Surrogate-model predictions

crystal	theory	remark	result
W2B (211) on Zr5Al3C (10-10)	estimated r2SCAN+rVV10	-	separation work 4.21 J/m²
Pm-3m LaZn(110) on I4/mcm Ta5Ge3(110)	estimated r2SCAN+rVV10	-	separation work 3.09 J/m²
YMg (110) on Ni (100)	estimated r2SCAN+rVV10	-	separation work 3.61 J/m²
LaMg (110) on Cu2S (100)	estimated r2SCAN+rVV10	this method failed a lab check: work of separation	separation work 2.67 J/m²
P6422 TaSi2(10-11) on I4/mmm La2O2Te(101)	estimated r2SCAN+rVV10	this method failed a lab check: work of separation	separation work 0.92 J/m²
BaSnO3 (100) on Al4C3 (0001)	estimated r2SCAN+rVV10	-	separation work 1.81 J/m²
Cs2TeCl6 (111) on CaF2 (111)	estimated r2SCAN+rVV10	-	separation work 0.27 J/m²
I4/mmm MoSi2(001) on Im-3m Nb(111)	estimated r2SCAN+rVV10	-	separation work 4.54 J/m²
Fm-3m Cu(110) on Pbam Y4C5(010)	estimated r2SCAN+rVV10	-	separation work 3.04 J/m²
NbP (001) on Ba4As2O (001)	estimated r2SCAN+rVV10	this method failed a lab check: work of separation	separation work 1.7 J/m²
SrBi2O4 (100) on CdSnAs2 (110)	estimated r2SCAN+rVV10	-	separation work 0.49 J/m²
Fm-3m ScAs(100) on R-3m CdCN2(01-12)	estimated r2SCAN+rVV10	this method failed a lab check: work of separation	separation work 0.87 J/m²
ScGe2 (010) on Cu3Sn (001)	estimated r2SCAN+rVV10	-	separation work 1.91 J/m²
I4/mmm NbPd3(112) on Pnma PtSi(011)	estimated r2SCAN+rVV10	-	separation work 3.16 J/m²
NiAl (110)/TeO2 (101)	estimated r2SCAN+rVV10	this method failed a lab check: a work of adhesion's change between two substrates	ideal work of separation (W_sep) 0.88 J/m²
Yb (111) on Nb4O5 (201)	estimated r2SCAN+rVV10	-	separation work 1.74 J/m²
WB2 (0001) on Ge (111)	estimated r2SCAN+rVV10	this method failed a lab check: work of separation	separation work 3.27 J/m²
PrCuS2 (001) on CaCrO4 (100)	estimated r2SCAN+rVV10	-	separation work 0.72 J/m²
Ti (0001) on Ba2ZrO4 (001)	estimated r2SCAN+rVV10	this method failed a lab check: work of separation	separation work 1.5 J/m²
Co2MnGe (100) on Ba2ZnN2 (101)	estimated r2SCAN+rVV10	this method failed a lab check: work of separation	separation work 1.12 J/m²
P21/c MoO2(010) on I4/mcm TiSb2(112)	estimated r2SCAN+rVV10	-	separation work 1.58 J/m²
Si (111) on Sr2ZnN2 (001)	estimated r2SCAN+rVV10	-	separation work 0.96 J/m²
Bi (0001)/LaGaO3 (100)	estimated r2SCAN+rVV10	this method failed a lab check: a work of adhesion's change between two substrates	ideal work of separation (W_sep) 0.45 J/m²
I-42d SiO2(001) on Fm-3m HoN(100)	estimated r2SCAN+rVV10	-	separation work 2.81 J/m²
Mo (110)/TiSi (001)	estimated r2SCAN+rVV10	this method has passed no lab check, and failed one on pairs that react	ideal work of separation (W_sep) 3.87 J/m²
Cr5B3 (112) on BaAgP (0001)	estimated r2SCAN+rVV10	this method failed a lab check: work of separation	separation work 1.51 J/m²
NbGe2 (10-11) on YTaO4 (001)	estimated r2SCAN+rVV10	this method failed a lab check: work of separation	separation work 1.14 J/m²
P4/nmm InBi(001) on Fm-3m PbSe(100)	estimated r2SCAN+rVV10	this method failed a lab check: work of separation	separation work 0.37 J/m²
Sb2Se3 (100) on ZnGeAs2 (110)	estimated r2SCAN+rVV10	-	separation work 0.36 J/m²
Fm-3m Pd(111) on P-6m2 NbN(10-10)	estimated r2SCAN+rVV10	-	separation work 2.76 J/m²
Nb (100) on RuO2 (101)	estimated r2SCAN+rVV10	-	separation work 4.72 J/m²
Pt2Si3 (0001) on Zr5Al3C (10-11)	estimated r2SCAN+rVV10	-	separation work 3.46 J/m²